Estimates for ideal, clean interfaces

the TbHg(100) (Pm-3m)/ZrO2(100) (P4_2/nmc) interface was studied in estimated r²SCAN+rVV10 (remark: this method failed a lab check: work of separation), where its W_sep equals 2 J m-2.
the Ag2BaGeS4(001) (I-42m)/Ba2ZrS4(001) (I4/mmm) interface was studied in estimated r²SCAN+rVV10, where its W_sep equals 0.6 J m-2.